Estimates, from a fitted model

For the model, CuCr1.3Sn0.7S4 gets an ML-estimated thermal conductivity of 1.63 W/(m K). For the model, trigonal CuMg2N2 (P-3m1) gets an ML-estimated thermal conductivity of 4.53 W/(m K). For the model, Ge2Nd2O9Si gets an ML-estimated thermal conductivity of 2.52 W/(m K). For the model, EuN2Zn2 gets an ML-estimated thermal conductivity of 4.66 W/(m K). For the model, tetragonal Cu0.45Ag0.5GaS2 (I-42d) gets an ML-estimated thermal conductivity of 2.28 W/(m K).